Rough figures, taken from calculations and perturbed at random.

The binding energy (positive if they attract) (N_O(+3) + Si_Y(+1) → N_O–Si_Y(+4)) obtained with approximate PBE0 for a N–Si defect pair ($\mathrm{N_{O}}$–$\mathrm{Si_{Y}}$) in bixbyite Y$_2$O$_3$ is 2.23 eV.
Based on approximate DFT (r2SCAN), the segregation energy at the deepest site for sodium in nickel at 700 K is estimated at about -1.04 eV.
Approximate DFT (r2SCAN) puts the transition level above valence band (+1/0) for an Al–vacancy defect pair ($\mathrm{Al_{Sn}}$–$\mathrm{V_{O}}$) in rutile SnO$_2$ (remark: at or just beyond a band edge in HSE06) at about 2.07 eV.
Question: For Mg$_{0.6}$Hf$_{0.4}$O$_{1.4}$ on top of InGaAs$_2$ (remark: a learned potential made the glass; this method failed its lab check), what is the hole barrier in approximate r²SCAN with hybrid band edges? Answer: about 2.67 eV.
In this work, the hole barrier for a TbHg(111) (Pm$\bar{3}$m)/Ca$_5$P$_3$O$_{12}$F(0001) (P6$_3$/m) stack (remark: this method failed a lab check: a barrier's change between two metals on one substrate; 4f levels left out) at the approximate r²SCAN+rVV10 with HSE06 band edges level is 5.28 eV.
In the case of a Sc–Y defect pair ($\mathrm{Sc_{Hf}}$–$\mathrm{Y_{Hf}}$) in monoclinic HfZrO$_4$ (Pc, ordered arrangement of the alloy atoms) (remark: the host may rearrange around Sc_Hf–Y_Hf(+2); the host may rearrange around Sc_Hf(+1); the host may rearrange around Y_Hf(+1)), the binding energy (positive if they attract) (Sc_Hf(+1) + Y_Hf(+1) → Sc_Hf–Y_Hf(+2)) from approximate DFT (r2SCAN) is 0.07 eV.
Density functional theory with approximate DFT (r2SCAN) puts the vacancy formation energy for Ni-vacancy-assisted migration of Ni-site Ag in fcc Ni at about 1.01 eV.
The approximate hybrid DFT (HSE06) top of the highest hop in which the guest moves for O-vacancy-assisted migration of O-site F in wurtzite ZnO (q=+1) is 2.5 eV.
If approximate hybrid DFT (HSE06) is used for S incorporated on the C sublattice paired with vanadium incorporated on the Si sublattice in 4H-SiC, the resulting transition level above valence band (+3/+2) is about 0.20 eV.
Approximate hybrid DFT (HSE06) binding energy (positive if they attract) (Fermi level at the host's own trapped hole's level) for a Ca–Y defect pair ($\mathrm{Ca_{Hf}}$–$\mathrm{Y_{Hf}}$) in m-HfO$_2$ (remark: the host may rearrange around Ca_Hf–Y_Hf(0); the host may rearrange around Ca_Hf(0); the host may rearrange around Y_Hf(+1)): 0.70 eV.
The electron barrier from the first layer into the second obtained with approximate HSE06 + SOC for MgSSe (Se fraction 0.125)/HgZnSe (Hg fraction 0.375) on a (001) ZnSe substrate is -1.44 eV.
[approximate DFT (r2SCAN)] The top of the highest hop in which the guest moves for O-vacancy-assisted migration of O-site C in tetragonal SnO (q=0) is 1.5 eV.
When a F–vacancy defect pair ($\mathrm{F_{O}}$–$\mathrm{V_{O}}$) in m-ZrO$_2$ is treated with approximate hybrid DFT (HSE06), the binding energy (positive if they attract) (F_O(+1) + v_O(-1) → F_O–v_O(0)) is about 0.61 eV.
The hole barrier from the first layer into the second obtained with approximate HSE06 + SOC for AlGaN (Al fraction 0.4375)/AlN on a (0001) AlN substrate (remark: this method failed a lab check: barrier for holes) is 0.7 eV.
Within approximate DFT (r2SCAN), the binding energy (positive if they attract) (As_N(0) + N_i(0) → As_N–N_i(0)) for As on N's site next to interstitial N in wurtzite GaN (P63mc) comes to -0.22 eV.
